Estimates, from a fitted model

Columns: ML-estimated lattice constant a [Å]; ML-estimated Debye temperature [K]; ML-estimated bulk modulus K [gigapascals]
cubic Mn3Cu0.31Ag0.69N0.91 (Pm-3m) 3.99 398 123
Cs3Li4Al7O14 (P3121) 5.74 491 80
cubic Ca0.97Sn0.03S (Fm-3m) 6.23 431 64
hexagonal Ti2Tb3C6 (P63/m) 7.0 495 142
tetragonal Bi2Ba2I3N2 (I4/mmm) 5.99 137 26.9
tetragonal PrFe2C1.92N0.08 (I4/mmm) 3.76 441 142
Sr11P7O28 (R3c) 6.6 443 89
Y4PtMg0.2Cd0.8 (F-43m) 14.0 220 65
cubic SnLa2Pd (Fm-3m) 7.9 184 60
Dy3InNiSe7 (P63) 10.0 229 59
rhombohedral InCrAl2O6 (R-3) 5.51 646 215
Ca2YOsO6 (Fm-3m) 8.3 472 148
rhombohedral KSe (dipotassium diselenide) (R-3m) 7.9 186 17.8
tetragonal V2Na2S3O15 (I41/amd) 6.9 397 37.0
hexagonal GaCoY3O7 (P63) 8.8 470 153
rhombohedral Co6HfGe4 (R-3m) 5.99 408 183